orthorhombic BaSiO₃ (001)/rhombohedral Sb₂Te₃ (0001) interface / ML-r²SCAN+rVV10 with HSE06 band edges / barrier height for holes going from BaSiO₃ to Sb₂Te₃ -1.96 eV
Ia-3d Y3Al5O12(100) on R-3m Bi2Se3(0001) / ML-r²SCAN+rVV10 with HSE06 band edges / barrier height for holes going from Y₃Al₅O₁₂ to Bi₂Se₃ -2.22 eV
cubic Ge (100)/orthorhombic BaSiN₂ (010) interface / ML-r²SCAN+rVV10 with HSE06 band edges / barrier height for holes going from Ge to BaSiN₂ 0.93 eV
cubic BaO (100)/cubic BaZrO₃ (110) interface / ML-r²SCAN+rVV10 with HSE06 band edges / barrier height for holes going from BaO to BaZrO₃ 1.61 eV
I4mm Pb2ZrTiO6(110) [perovskite (100)] on R-3m Al4C3(0001) / ML-r²SCAN+rVV10 with HSE06 band edges / barrier height for holes going from Pb₂ZrTiO₆ to Al₄C₃ -1.89 eV
orthorhombic MoO₃ (100)/PbFCl-type BaHCl (001) interface / ML-r²SCAN+rVV10 with HSE06 band edges / barrier height for holes going from MoO₃ to BaHCl -2.36 eV
cubic GaN (110)/tetragonal Sr₃Ti₂O₇ (001) interface / ML-r²SCAN+rVV10 with HSE06 band edges / barrier height for holes going from GaN to Sr₃Ti₂O₇ 1.56 eV
GaSe (0001) (P6₃/mmc)/orthorhombic FeP₂ (010) interface / ML-r²SCAN+rVV10 with HSE06 band edges / barrier height for holes going from GaSe to FeP₂ 0.67 eV
cubic BaTe (100)/tetragonal HfO₂ (100) interface, fit 3 / ML-r²SCAN+rVV10 with HSE06 band edges / barrier height for holes going from BaTe to HfO₂ 2.88 eV
cubic LaP (100)/cubic SrS (100) interface / ML-r²SCAN+rVV10 with HSE06 band edges / barrier height for holes going from LaP to SrS 1.83 eV
trigonal Ag₂BaS₂ (0001)/hexagonal BN (0001) interface / ML-r²SCAN+rVV10 with HSE06 band edges / barrier height for holes going from Ag₂BaS₂ to BN 1.71 eV
Fm-3m LiF(100) on C2/c BiVO4(110) / ML-r²SCAN+rVV10 with HSE06 band edges / barrier height for holes going from LiF to BiVO₄ -2.90 eV
orthorhombic Sr₃P₄ (110)/rhombohedral Ca₂PI (10-11) interface / ML-r²SCAN+rVV10 with HSE06 band edges / barrier height for holes going from Sr₃P₄ to Ca₂PI 0.41 eV
cubic Na₂Se (111)/PtBr₂ (0001) (R-3m) interface / ML-r²SCAN+rVV10 with HSE06 band edges / barrier height for holes going from Na₂Se to PtBr₂ 1.07 eV
perovskite LaRhO₃ (001)/orthorhombic BaTiO₃ (010) interface / ML-r²SCAN+rVV10 with HSE06 band edges / barrier height for holes going from LaRhO₃ to BaTiO₃ 1.51 eV
cubic Li₃Sb (110)/rhombohedral Ga₂O₃ (01-12) interface / ML-r²SCAN+rVV10 with HSE06 band edges / barrier height for holes going from Li₃Sb to Ga₂O₃ 4.21 eV